Surrogate-model predictions

C2/m Ni3Sn4(100) on Pm-3m HoRh(110); estimated r²SCAN+rVV10; work of separation: 2.74 J/m^2
film of TeO2(110) (P4_12_12) on Nb2O5(111) (C2/c); estimated r²SCAN+rVV10; work of separation: 0.9 J/m^2
Im-3m Ta(100) on P63/mmc Ho(10-11); estimated r²SCAN+rVV10; work of separation: 3.33 J/m^2
P213 PtAl(100) on Fm-3m MgS(100); estimated r²SCAN+rVV10 (remark: this method failed a lab check: work of separation); work of separation: 0.71 J/m^2
film of NbSe2(0001) (P6_3/mmc) on Fe(110) (Im-3m); estimated r²SCAN+rVV10; work of separation: 1.84 J/m^2
film of La(110) (Fm-3m) on KBr(110) (Fm-3m); estimated r²SCAN+rVV10 (remark: this method failed a lab check: work of separation); work of separation: 0.51 J/m^2
film of WC(10-10) (P-6m2) on YCu5(10-10) (P6/mmm); estimated r²SCAN+rVV10; work of separation: 3.81 J/m^2
film of Ir3Ge7(100) (Im-3m) on LiH(100) (Fm-3m); estimated r²SCAN+rVV10 (remark: this method failed a lab check: work of separation); work of separation: 1 J/m^2
film of Pt(100) (Fm-3m) on NaLuS2(10-14) (R-3m); estimated r²SCAN+rVV10 (remark: this method failed a lab check: work of separation); work of separation: 1.72 J/m^2
film of CoAl(111) (Pm-3m) on YSi2(10-10) (P6/mmm); estimated r²SCAN+rVV10; work of separation: 4.6 J/m^2
film of Pd4S(110) (P-42_1c) on MgS(100) (Fm-3m); estimated r²SCAN+rVV10 (remark: this method failed a lab check: work of separation); work of separation: 1.46 J/m^2
film of GaF3(0001) (R-3c) on ZnO2H2(010) (P2_12_12_1); estimated r²SCAN+rVV10; work of separation: 1.82 J/m^2
I-4 Zr3Te(110) on I4/mmm VNi3(101); estimated r²SCAN+rVV10; work of separation: 4.9 J/m^2
film of Ca(111) (Fm-3m) on V3Sb(100) (Pm-3n); estimated r²SCAN+rVV10; work of separation: 1.93 J/m^2
Pbam Ti9Se2(010) on Pm-3m Ni3Si(110); estimated r²SCAN+rVV10; work of separation: 3.57 J/m^2
SrMoO4(001) (scheelite type)/La(111) interface; estimated r²SCAN+rVV10 (remark: this method failed a lab check: a work of adhesion's change between two substrates); work of separation: 1.52 J/m^2